Compound	Symmetry	Case	Method	Remark	Result
Hg₀.₁₈₇₅Mg₀.₈₁₂₅S₀.₃₁₂₅Se₀.₆₈₇₅/InP heterojunction, pseudomorphic on InP(110)	-	-	ML-HSE06+SOC	this method failed a lab check	electron barrier from the first layer into the second -0.20 eV
YCuOSe	P4/nmm, tetragonal	C substituting for O (C_O)	ML-r2SCAN with HSE06 band edges	further charges may be stable	transition level above valence band (0/-1) 0.71 eV
NaNbTeO₆	P3̄1c, trigonal	-	ML-HSE06 hybrid DFT	-	electronic permittivity 3.43
AlGaAs₂(001) covered by Y₃Si₅	-	-	ML-r2SCAN meta-GGA	-	interface energy -0.05 J/m²